Task: estimate the ML-r²SCAN result for a (001)-oriented Co₇O₂₄P₆ surface (space group P-1, no. 2).
Answer: ionization potential 6.72 eV

Task: estimate the ML-r2SCAN+U result for a neutral missing oxygen atom (Va_O) in BaO₈V₂Zr (space group C2/m, no. 12) (O-rich).
Answer: defect formation energy 5.00 eV

Q: What does ML-r2SCAN+U and HSE06 give for HgIn₂O₄ (space group Pban, no. 50)?
A: The electronic permittivity is 4.47.

Q: What does ML-r2SCAN+rVV10 give for Nb(110) on LiAlO2(100) (γ-LiAlO2 structure) (remark: this method failed a lab check)?
A: The work of separation is 1.00 J/m².

Q: What does ML-r²SCAN give for Tl3Ga5O12 (space group Cm)?
A: The energy of formation is -1.56 eV per atom.

Q: What does ML-r²SCAN give for the B_Pd + Pd_B antisite pair in BPd₂ (space group I4/mcm, no. 140) (charge: 0)?
A: The energy to exchange two nearby atoms is 4.45 eV.

Task: estimate the ML-r²SCAN result for NSc₃Sn (space group Pm-3m, no. 221).
Answer: resistivity at 300 K 30.1 μΩ cm

Q: What does ML-RPBE give for a (11-21)-oriented BCaCuNi₃ surface (space group P6/mmm, no. 191)?
A: The adsorption energy of C by RPBE is 2.14 eV.

Q: What does ML-HSE06 give for Hf₂O₇Tb₂ pyrochlore (remark: 4f levels left out)?
A: The estimated band gap is 4.85 eV.

Task: estimate the ML-r²SCAN result for Li3TaSe4 (space group P-43m).
Answer: shear modulus 4.9 GPa

Task: estimate the ML-r²SCAN result for the La impurity in Al at T = 700 K.
Answer: free energy of segregation to grain boundaries -1.80 eV

Q: What does ML-r2SCAN with HSE06 band edges give for a missing phosphorus atom (V_P) in AsPSiZn (space group Cc, no. 9) (defect formation energy minimized over growth conditions) (remark: further charges may be stable)?
A: The formation energy with Fermi level in mid gap is 2.54 eV.

Task: estimate the ML-r2SCAN+rVV10 result for the tetragonal NbPd₃(001)/cubic Cu(111) interface (remark: this method failed a lab check).
Answer: work of separation 3.82 J/m²

Q: What does ML-r2SCAN with HSE06 band edges give for sulfur at the phosphorus position (S_P) in GaIn₃P₄ (space group P-43m, no. 215) (remark: further charges may be stable)?
A: The transition level above valence band (+1/0) is 1.58 eV.

Q: What does ML-r²SCAN give for a (111)-oriented O₁₆Pd₃Sc₄ surface (space group P4/mmm, no. 123)?
A: The work function is 6.21 eV.

Q: What does ML-r2SCAN+rVV10 with HSE06 band edges give for silicon on the fluorine site (Si_F) in FSbSi (space group Pnma, no. 62) (defect formation energy minimized over growth conditions) (remark: further charges may be stable)?
A: The formation energy with Fermi level in mid gap is 2.18 eV.

Task: estimate the ML-r2SCAN+rVV10 result for AsPt₃ (space group I4₁, no. 80).
Answer: energy of formation -0.18 eV per atom

Q: What does ML-r2SCAN on a learned potential's paths give for vacancy-mediated niobium self-diffusion in gadolinium titanium niobate (space group Pna2₁, no. 33) (ion charge: 2, path: the easiest)?
A: The migration barrier is 2.78 eV.

Q: What does ML-r²SCAN give for As₁₂Mg₁₁Si₈Te₆₉ glass (remark: a learned potential made the glass)?
A: The static dielectric constant is 21.5.

Q: What does ML-r2SCAN+rVV10 give for amorphous Hf oxynitride with 44% N (remark: a learned potential made the glass)?
A: The formation energy is -2.81 eV/atom.

Task: estimate the ML-r²SCAN result for BaLaNbO₅ (space group P4/nmm, no. 129).
Answer: shear modulus 39.7 GPa

Q: What does ML-r²SCAN give for As as a dilute alloying solute in elemental rhodium?
A: The heat of solution from its element is -0.21 eV.

Q: What does ML-r²SCAN give for Hf₀.₃₆Al₀.₂₉Zr₀.₂₅La₀.₁O₀.₈₆₅N₀.₆₂₇ glass (remark: a learned potential made the glass)?
A: The static dielectric constant is 21.3.

Task: estimate the ML-r²SCAN result for the (10-10) surface of La3MnInS7 (space group P63).
Answer: surface energy 0.67 J/m²